Machine-learning estimates, not calculations

## cubic PtSn2(110)/cubic RbCl(110) interface
estimated r²SCAN+rVV10 results
remark: this method failed a lab check: work of separation
work of separation: 0.4 J/m2

## cubic YB12(110)/cubic ZnTe(110) interface
estimated r²SCAN+rVV10 results
remark: this method failed a lab check: work of separation
work of separation: 1.2 J/m2

## Pnma Co2Si(101) on P63/mmc Cr2AlC(0001)
estimated r²SCAN+rVV10 results
work of separation: 5.4 J/m2

## cubic LuS(100)/cubic MnS(100) interface
estimated r²SCAN+rVV10 results
remark: this method failed a lab check: work of separation
work of separation: 1.5 J/m2

## cubic NiSi2(111)/tetragonal HfSiO4(100) interface
estimated r²SCAN+rVV10 results
remark: this method failed a lab check: work of separation
work of separation: 0.9 J/m2

## Pmmn Cu3Sn(001) on P42/mnm RuO2(110)
estimated r²SCAN+rVV10 results
work of separation: 1.5 J/m2

## orthorhombic HfSi(001)/tetragonal CuAlTe2(110) interface
estimated r²SCAN+rVV10 results
remark: this method failed a lab check: work of separation
work of separation: 1.2 J/m2

## rhombohedral Sb2Te3(0001)/cubic CdF2(110) interface
estimated r²SCAN+rVV10 results
work of separation: 0.4 J/m2

## cubic ScAuSn(110)/cubic K2O(110) interface
estimated r²SCAN+rVV10 results
work of separation: 2.1 J/m2

## tetragonal CrO2(100)/rhombohedral NiS(11-20) interface
estimated r²SCAN+rVV10 results
work of separation: 0.8 J/m2

## Sr(001)/wolframite-type ZnWO4(010)
estimated r²SCAN+rVV10 results
remark: this method failed a lab check: a work of adhesion's change between two substrates
work of separation: 1.4 J/m2

## P63/mmc Ti2AlC(0001) on Pa-3 CuS2(100)
estimated r²SCAN+rVV10 results
work of separation: 5.3 J/m2